At the ML-r2SCAN + spin-orbit coupling level, MgAl2Te4 [P-42m] shows a spin-orbit-induced spin splitting in the valence band of 0.1 meV.